Estimated by a model fitted to DFT

Q: What does estimated r²SCAN+rVV10 give for Pm-3m NdCd(110) on Pm-3m Ca3SnO(110) (remark: this method failed a lab check: work of separation)?
A: The work of separation is 1.13 J/m².